These calculated values have been blurred a little, so none is exact.

We consider 1L-In2Se3-tet/1L-GeSe (remark: this method failed a lab check: barrier for holes), for which the approximate r²SCAN+rVV10 with HSE06 band edges hole barrier from the lower sheet into the upper is about 0.40 eV.
In this work, the energy relative to the main interface site (as an interstitial, in the interface) for interstitial F at the GaP/Si(001) interface (areal density 1.69 × 10¹⁴ cm⁻²) at the approximate HSE06 level is about 0.0 eV.
With exchange and correlation described by approximate r2SCAN, the energy relative to the main interface site (in place of Ge, in the interior of Ge) for beryllium occupying the germanium site at the interface of GaAs grown on (001)-oriented germanium (areal density 1.55 × 10¹⁴ cm⁻²) is about 0.55 eV.
In the approximate r2SCAN description of selenium substituted for arsenic at the interface of In0.5Al0.5As grown on In0.5Ga0.5As(001) (areal density 1.44 × 10¹⁴ cm⁻²), the segregation energy (from the interior of In0.5Al0.5As) is -0.1 eV.
Estimated energy relative to the main interface site (in place of Si, in the third atomic layer of Si) for Bi in place of Ge or Si at the interface of Si0.5Ge0.5 on Si(111) (1.95×10¹⁴ per cm²) (remark: the alloy is an ordered stand-in) (approximate r2SCAN): about 0.0 eV.
As for titanium-site aluminum next to titanium-site magnesium in rutile TiO2 (P42/mnm) (remark: sensitive to the host's soft mode), the binding energy (positive if they attract) (between neutral defects) with approximate HSE06 comes out at 0.52 eV.
Property: binding energy (positive if they attract) (F_O(-1) + F_O(-1) → F_O–F_O(-2)); system: oxygen-site fluorine next to oxygen-site fluorine in quartz-type GeO2; approximate r2SCAN value: -0.4 eV.
Within the approximate r²SCAN+rVV10 with HSE06 band edges approximation, the valence offset (film less substrate) for R-3m RbYS2(10-14) on Pn-3m Cu2O(110) takes the value -1.11 eV.
Property: energy relative to the main interface site (in place of Ga, in the interior of In0.25Ga0.75As); system: Mg in place of Ga or In at the interface of In0.25Ga0.75As on GaAs(001) (1.56×10¹⁴ per cm²); approximate HSE06 value: 0.0 eV.
We consider 1L-GaS/1L-PtSe2 (remark: this method failed a lab check: barrier for holes), for which the approximate r²SCAN+rVV10 with HSE06 band edges hole barrier from the lower sheet into the upper is about 0.65 eV.
In approximate HSE06 (VASP, unrelaxed), the segregation energy from the bulk associated with substitutional S on Ge site 3 (4 Ti and 3 Si neighbors) in the amorphous Ti0.50(Si,Ge)0.50 contact film on Si0.5Ge0.5 (wide sample 3) is -1.53 eV.
The approximate HSE06 + spin-orbit coupling result for the hole barrier from the first layer into the second of an In0.125Al0.875As0.6875P0.3125/InGaAs (In fraction 0.25) heterostructure, pseudomorphic on AlP0.625Sb0.375(001) is about -0.53 eV.
The approximate HSE06 functional places the partition energy (inside In0.5Al0.5P less inside In0.5Ga0.5P) for O in place of P at the interface of In0.5Al0.5P on In0.5Ga0.5P(001) (1.55×10¹⁴ per cm²) at -0.90 eV.
The short answer is that the approximate HSE06 partition energy (inside GaAs less inside Ge) for interstitial O at the GaAs/Ge(110) interface (areal density 1.46 × 10¹⁴ cm⁻²) is 0.37 eV.
The migration barrier (within the (0 0 1) plane) obtained with approximate HSE06 for interstitial hafnium diffusion in tetragonal SnO (P4/nmm, 2+ charge state) (remark: r2SCAN's barrier changed by +0.37 eV from the smaller supercell to the larger, so it may not be converged in the cell's size; In r2SCAN a form with the displaced host atom further from the guest, or the host further rearranged, lies up to 0.5 eV below the lowest compact form) is 2.12 eV.
With approximate r2SCAN, the unrelaxed work of separation for PdZr on top of a-HfO2 (remark: a learned potential made the glass) is 3.5 J/m².
